Within ML-r2SCAN meta-GGA, SrTi(BO₃)₂ (No. 148) is found to have an electronic permittivity of 3.70.
La2Rh3Ga (R-3m) was studied in ML-r2SCAN meta-GGA, where its bulk modulus equals 126 GPa.
Ce₆Mn₃V₂Cl₄O₁₃ (No. 2) was studied in ML-r2SCAN+U and HSE06, where its static dielectric constant equals 19.6.
Within ML-r2SCAN meta-GGA, the (0001) surface plane of V₂Pt₂N (No. 166) is found to have a work function of 4.69 eV.